Estimates, from a fitted model

# ML-estimated elastic constant C11 [GPa]; ML-estimated Young's modulus E [GPa]; ML-estimated thermal conductivity k [W/(cm K)]; ML-estimated mean atomic volume [Å³]
Zn0.74Fe0.18Cd0.08P0.04As1.96O4: 75, 53, 0.0190, 14.57
Ca4RuO6: 160, 137, 0.0303, 12.65
SrIr3Pt5Rh9: 360, 285, 0.354, 15.33
N5O12Tb3: 80, 64, 0.0244, 12.96
CuAg4: 140, 93, 3.46, 16.03
KNaWO4: 65, 45.3, 0.0175, 16.45
RbSrF3: 90, 55, 0.0237, 20.1
Er3Al2V3O15: 240, 170, 0.0348, 12.03
MoC: 618, 546, 1.30, 10.25
Sc3Fe3Si8: 250, 209, 0.065, 14.58
Zn0.1Ag0.9: 130, 83, 2.08, 16.77
NaK2BiCl6: 33, 23.5, 0.0059, 29.2
BaAl9Cu2: 120, 115, 0.369, 18.61
KCaF3: 110, 70, 0.0444, 16.75
cubic Al0.76Pt3.24 (Pm-3m): 330, 218, 0.239, 14.71